Machine-learning estimates, not calculations

1. cubic Sc2O3, single N interstitial as a nearest neighbour of an extra Ni atom between lattice sites: surrogate HSE06 (remark: shallow levels aren't counted) +1/0 level relative to the VBM 2.65 eV
2. hexagonal La2O3, interstitial Cu next to interstitial H: estimated HSE06 (remark: shallow levels aren't counted) transition level above valence band (+3/+2) 1.75 eV
3. HfO2 [Pca21], Be on Hf's site next to Ta on Hf's site: ML-estimated HSE06 (remark: shallow levels aren't counted) energy of the -5/-6 transition above the valence band top 5.84 eV
4. wurtzite GaN [P63mc], Mn on Ga's site next to Si on N's site: ML-HSE06 (remark: shallow levels aren't counted) ε(+2/+1) above the valence band maximum 0.68 eV
5. rock-salt MgO, carbon at an oxygen site paired with yttrium substituting for magnesium: ML-HSE06 (remark: shallow levels aren't counted) +2/+1 level relative to the VBM 1.86 eV
6. wurtzite AlN, one Co atom in an interstitial position and Zn on the Al sublattice side by side: ML-HSE06 (remark: shallow levels aren't counted) transition level above valence band (0/-1) 5.11 eV
7. fluorite CaF2, Cl on F's site next to Mo on Ca's site: ML-HSE06 (remark: shallow levels aren't counted) transition level above valence band (+3/+2) 0.63 eV
8. monoclinic ZrO2, Ga on the O site paired with substitutional Ge on the Zr sublattice: ML-predicted HSE06 (remark: shallow levels aren't counted) transition level above valence band (-1/-2) 4.14 eV
9. θ-Al2O3, 1NN complex of the V_O defect with a single As atom replacing O: estimated HSE06 (remark: shallow levels aren't counted) ε(+5/+4) referenced to the valence band edge 0.05 eV
10. Si2N2O [Cmc21], substitutional N on the O site and the V_Si defect side by side: ML-predicted HSE06 (remark: shallow levels aren't counted) transition level above valence band (+1/0) 1.6 eV
11. 4H-SiC, N on Si's site next to S on C's site: ML-estimated HSE06 (remark: shallow levels aren't counted) (+3/+2) level measured from the valence band maximum 0.24 eV
12. zinc-blende GaSb, single K atom replacing Ga as a nearest neighbour of Al on the Ga sublattice: estimated HSE06 (remark: shallow levels aren't counted) thermodynamic charge transition level (-1/-2) from the valence band 0.32 eV
13. hafnon (HfSiO4), Mg_Si-Ni_i pair: ML-HSE06 (remark: shallow levels aren't counted) ε(-2/-4) referenced to the valence band edge 7.23 eV
14. diamond cubic Si [Fd-3m], nearest-neighbour pair of a single C interstitial and an extra Ni atom between lattice sites: ML-HSE06 (remark: shallow levels aren't counted) transition level above valence band (+1/0) 0.18 eV
15. beta-Si3N4 [P63/m], first-neighbour pair formed by Sr at a site normally held by Si and the Li interstitial: ML-predicted HSE06 (remark: shallow levels aren't counted) location of ε(0/-1) above the valence band edge 1.54 eV
16. rutile TiO2 [P42/mnm], Sb_Ti substitution paired with interstitial hydrogen: surrogate HSE06 (remark: shallow levels aren't counted) ε(+2/+1) referenced to the valence band edge 3.04 eV